Q: What does ML-r²SCAN and HSE06 give for HgSnF6 (P-1)?
A: The εs is 7.1.